Output of a DFT surrogate for known or invented materials (not first-principles results).

With ML-RPBE, we obtain for a (131)-oriented KPb3Te4 surface in Cmmm, orthorhombic a *CO adsorption energy ΔE from RPBE of -0.09 eV.

Calculations on the (10-14) surface of Ru2Rh3 in R-3m with an ML model of the study of adsorption in HSE06 (starting from r²SCAN's structures) yield an adsorption energy E_ads of OH calculated with the HSE06 hybrid functional of -0.09 eV.

Calculations on the (110) surface of YPd4P2 in P42/mnm with an ML model of the study of adsorption in HSE06+D4 (starting from r²SCAN's structures) yield a ΔE_ads of H (HSE06-D4) of -0.65 eV.

Calculations on a (11-20)-oriented ZnInPTe surface in R3m, rhombohedral with ML-RPBE yield a RPBE ΔE_ads(*H) of 0.36 eV.